A fitted model's guesses for possibly hypothetical materials:

## rhombohedral Cl12 Cr2 Ir1 Y1 (R-3c)
ML-r2SCAN+U+rVV10 shifted to the HSE06 gap results
n(589 nm): 2.09

## Cu$_3$TaO$_2$Se$_2$ (Cmm2, No. 35)
ML-r2SCAN+rVV10 shifted to the HSE06 gap results
n(589 nm): 2.71

## Na$_4$BeO$_2$Se$_6$ (C2, No. 5)
ML-r2SCAN shifted to the HSE06 gap + spin-orbit coupling results
n(589 nm): 2.73

## C$_{14}$H$_{18}$Fe (P$\bar{1}$, No. 2)
ML-r2SCAN+rVV10 shifted to the HSE06 gap results
n(589 nm): 1.82